Estimates, from a fitted model

Columns: ML-estimated fundamental band gap [eV]; ML-estimated highest zone-centre phonon frequency [cm^-1]; ML-estimated bulk modulus K [GPa]
Cs4Sn3PbBr12 | 1.83, 129, 17.0
Y3Sc6Sn2Cl3O16 | 4.54, 727, 125
Mg3Tl2Se4 | 2.18, 293, 32.5
Ca2CoOsS6 | 0.46, 389, 70
Hg0.02Cd0.18In2.4Ag0.4Te4 | 0.69, 187, 28.1
Sn1.02Ge0.94Sb0.1172As2.8128Te0.1 | 0.83, 284, 45.1
Cu2SiHgTe4 | 0.84, 358, 53
Rb3La0.9In0.1As2S8 | 2.39, 470, 18.1
P21/c BaGeRb2S4 | 3.64, 413, 24.6
Fe3As2O8 | 2.45, 898, 84
H2Mn0.96Zn0.04O3 | 2.03, 2466, 58
Al0.61Tl1.39Te3 | 0.79, 328, 20.7
NaYSe2 | 3.23, 201, 40.9
Rb4Cr3PdCl6O28 | 2.28, 1199, 16.1
Y0.41VBi0.59O4 | 2.59, 891, 110
BaZrS1.6Se1.4 | 1.47, 365, 67